ML-DFT-r2SCAN gives RbLa(TiO3)2 (Pmc21) a maximum longitudinal piezoelectric voltage coefficient of 96 mV m/N. ML-DFT-r2SCAN predicts that RbTl2Sb2F13 (Fdd2) has a maximum longitudinal piezoelectric voltage coefficient of 161 mV m/N.